Estimates, from a fitted model

For each compound: ML-estimated work function Φ [eV]; ML-estimated polycrystalline bulk modulus [GPa]; ML-estimated formation energy [eV/at.]
NbPt is 4.75, 245, -0.62
Ce0.2Sr0.8B6 is 2.59, 160, -0.46
PdO1.98Br0.02 is 6.74, 161, -0.37
PdHgO2 is 5.38, 80, -0.55
Ti0.85Sc0.15N2 is 4.35, 243, -1.17
Dy3SiMo3 is 3.33, 102, -0.32
TiAu3 is 4.96, 165, -0.33
Cs2SeCuBr8 is 5.27, 12.0, -0.93